As$_{15}$Te$_7$Se$_{78}$ glass (at.%) was studied in ML-r2SCAN+rVV10 (remark: a learned potential made the glass), where its Young's modulus (Y) equals 13 GPa.